Within ML-r2SCAN meta-GGA, rhombohedral Y2BaFrSbO7 (R-3) is found to have an electronic permittivity of 3.66.
tetragonal FrPN2 (I-42d) was studied in ML-r2SCAN meta-GGA, where its electronic permittivity equals 4.44.
triclinic La12OCl34 (P-1) was studied in ML-r2SCAN meta-GGA, where its electronic permittivity by r2SCAN equals 3.53.
Within ML-HSE06 hybrid DFT, CoYF6 (P-1) is found to have an electronic permittivity of 2.30.
Within ML-r2SCAN meta-GGA, La3MgGa3Ge2O14 (P21/c) is found to have an electronic permittivity by r2SCAN of 3.54.
Li5MgCdAs3 (P212121) was studied in ML-r2SCAN meta-GGA, where its electronic permittivity by r2SCAN equals 8.3.
Within ML-r2SCAN meta-GGA, monoclinic CaK2F4 (Pc) is found to have an electronic permittivity of 1.95.
rhombohedral LuSbTe3 (R3m) was studied in ML-r2SCAN meta-GGA, where its electronic permittivity equals 16.5.
Within ML-HSE06 hybrid DFT, orthorhombic RuSm3O7 (Amm2) is found to have an electronic permittivity of 4.92.
Within ML-r2SCAN meta-GGA, monoclinic ZnTaNaSiO6 (C2/c) is found to have an electronic permittivity by r2SCAN of 3.38.
Within ML-r2SCAN and r2SCAN+rVV10, monoclinic ordered ZnBeSe1.5S0.5 (C2) is found to have an electronic permittivity of 5.85.
Within ML-HSE06, on the structure from r2SCAN+U, trigonal NiMnLi2Ba2O6 (P3) is found to have an electronic permittivity of 4.18.